{"formula": "Mg3RhIr2Ge3", "sg": "P-62m", "xc": "ML-r2SCAN", "bulk modulus [GPa]": 140}
{"formula": "Te2CaPdO6", "sg": "Fm-3m", "case": "evaluated at temperature T = 300 K", "xc": "ML-r2SCAN", "isotopically pure lattice thermal conductivity [W/(m K)]": 2.9}
{"formula": "Mg6In6PtSe16", "sg": "P1", "xc": "ML-r2SCAN", "bulk modulus [GPa]": 36}
{"formula": "Ni3B on 6H-SiC(0001)", "xc": "ML-r2SCAN with HSE06 band edges", "remark": "this method failed a lab check", "electron barrier [eV]": 1.2}
{"formula": "CaSnO3/NaSbO3 heterostructure, (001) orientation, at the in-plane lattice constant of SrTiO3", "xc": "an ML model of a dielectric-dependent hybrid with spin–orbit coupling", "remark": "this method failed a lab check", "hole barrier from the first layer into the second [eV]": 0.1}
{"formula": "LaNiZnGe2", "sg": "P4/nmm", "xc": "ML-HSE06", "estimated band gap [eV]": 0.0}
{"formula": "BaCaCuBr3Cl3", "sg": "P-421c", "xc": "ML-r2SCAN and HSE06", "electronic permittivity": 3.4}
{"formula": "InTi2F8", "sg": "Immm", "xc": "ML-r2SCAN+U", "formation energy [eV/atom]": -3.3}